Surrogate-model predictions

{"compound": "polar orthorhombic HfO2", "system": "Sn on Hf's site next to interstitial Li", "method": "ML-HSE06", "remark": "shallow levels aren't counted", "ε(+1/-1) above the valence band maximum [eV]": 4.42}
{"compound": "quartz (SiO2)", "space_group": "P3221", "system": "S substituting for O as a nearest neighbour of P substituting for Si", "method": "estimated HSE06", "binding energy associated with P_Si(+1) + S_O(0) → P_Si–S_O(+1) [eV]": 0.24}
{"compound": "SiC", "system": "Hf_C + V_C complex carrying total charge +1, 4H", "method": "ML-estimated r2SCAN", "rate-limiting migration barrier [eV]": 5.28}
{"compound": "θ-Al2O3", "system": "Mn on Al's site next to interstitial Co", "method": "ML-predicted HSE06", "neutral-state association energy [eV]": 3.33}
{"compound": "monoclinic ZrO2", "space_group": "P21/c", "system": "extra, interstitial lithium atom beside arsenic on the oxygen site", "method": "surrogate HSE06", "binding energy of the pair in charge state +6 [eV]": -0.38}
{"compound": "zinc-blende GaAs", "system": "N in place of one As atom paired with an extra, interstitial Cl atom", "method": "ML-predicted HSE06", "binding energy (positive if they attract) (Fermi level at mid-gap) [eV]": 0.79}
{"compound": "Hf0.5Zr0.5O2 in hafnia's polar orthorhombic form, with Hf and Zr in alternate (001) planes", "system": "W atom occupying a Hf site beside Mn in place of one Zr atom", "method": "ML-estimated HSE06", "binding energy (positive if they attract) (Mn_Zr(-3) + W_Hf(-2) → Mn_Zr–W_Hf(-5)) [eV]": -0.38}
{"compound": "GeO2", "space_group": "P3121", "system": "Mo migration by the interstitial mechanism, α-quartz, charge +3", "method": "ML-r2SCAN", "migration enthalpy [eV]": 1.2}
{"compound": "GaN", "space_group": "P63mc", "system": "Pd migration by the interstitial mechanism, wurtzite, charge +3", "method": "estimated HSE06", "migration enthalpy [eV]": 1.32}
{"compound": "diamond cubic Si", "space_group": "Fd-3m", "system": "nearest-neighbor pair of a Mn interstitial and substitutional Sn on the Si sublattice", "method": "estimated HSE06", "remark": "shallow levels aren't counted", "transition level for +1/0 relative to the VBM [eV]": 1.03}
{"compound": "w-AlN", "system": "Fe substituting for Al paired with Sn in place of one Al atom", "method": "surrogate HSE06", "binding energy (positive if they attract) (between neutral defects) [eV]": 1.95}
{"compound": "hexagonal BN", "system": "P_N substitution paired with a H interstitial", "method": "ML-HSE06", "binding energy when E_F lies at the valence band's top [eV]": 0.46}